Machine-learning estimates for materials that may not exist.

When cubic MgIrPtGa (space group F-43m, no. 216) is calculated with ML-DFT (r2SCAN), the plasma frequency is 5.54 eV.

When tetragonal MgTa2Ru3 (space group P4/mmm, no. 123) is calculated with ML-DFT (r2SCAN), the plasma frequency is 2.66 eV.

We ran ML-DFT (r2SCAN) on CoRu2 (space group Immm) and found that its plasma frequency is 5.51 eV.

When orthorhombic WVMo3 (space group Cmcm, no. 63) is calculated with ML-DFT (r2SCAN), the plasma frequency is 6.78 eV.

We ran ML-DFT (r2SCAN) on cubic Si3WN4 (space group Pm-3m, no. 221) and found that its plasma frequency is 5.94 eV.

We ran ML-DFT (r2SCAN) on hexagonal ZrAlB4 (space group P6/mmm, no. 191) and found that its plasma frequency is 5.55 eV.

When Ca6Hf6Ti5P9Au21 (space group Pmmm) is calculated with ML-DFT (r2SCAN), the plasma frequency is 2.36 eV.

We ran ML-DFT (r2SCAN) on orthorhombic Mn2CoPt5 (space group Pbam, no. 55) and found that its plasma frequency is 4.84 eV.

We ran ML-DFT (r2SCAN) on monoclinic Hf2Sc21Ti4Al4 (space group Pm, no. 6) and found that its plasma frequency is 1.24 eV.

When orthorhombic Y6Co5Pt (space group Immm, no. 71) is calculated with ML-DFT (r2SCAN), the plasma frequency is 3.53 eV.

When orthorhombic YIrSc4 (space group Cmcm, no. 63) is calculated with ML-DFT (r2SCAN), the plasma frequency is 1.98 eV.

When tetragonal Sc5Cu3 (space group P4/mmm, no. 123) is calculated with ML-DFT (r2SCAN), the plasma frequency is 3.36 eV.

We ran ML-DFT (r2SCAN) on orthorhombic Ca2Cu (space group Pnma, no. 62) and found that its plasma frequency is 3.36 eV.

When hexagonal Ba6Al2Zn2Ga3Pd3 (space group P-6m2, no. 187) is calculated with ML-DFT (r2SCAN), the plasma frequency is 2.65 eV.

When hexagonal Y4CoSn6Ir (space group P6_3/mmc, no. 194) is calculated with ML-DFT (r2SCAN), the plasma frequency is 2.30 eV.

We ran ML-DFT (r2SCAN) on orthorhombic Mg3RhIn2 (space group Cmmm, no. 65) and found that its plasma frequency is 5.85 eV.